According to ML-r²SCAN, Li3Al (P21/m, No. 11) has a predicted VBM–CBM gap of 0.00 eV.
According to an ML model of the study of adsorption in HSE06+D4 (starting from r2SCAN's structures), the (112) surface of ZrTa5P6Pd4C2 (P-4) has an oxygen adsorption energy E_ads at the HSE06-D4 level of -1.23 eV.